tetragonal BeSc<sub>24</sub>Mg<sub>7</sub>B<sub>4</sub>N<sub>4</sub> (space group I4mm) by ML-r²SCAN → B<sub>0</sub> 75 GPa
orthorhombic IrSc<sub>3</sub>C<sub>4</sub> (space group Immm) by ML-r²SCAN → intraband plasma frequency 3.21 eV
Ni(111)/LaInO<sub>3</sub>(001) by ML-r²SCAN+rVV10 with HSE06 band edges → Schottky barrier Φ<sub>n</sub> 1.58 eV
Cu2ZnGeS4 (space group I-42m), manganese on the zinc site by ML-r²SCAN with HSE06 band edges (remark: further charges may be stable) → transition level ε(0/-1) measured from the VBM 1.81 eV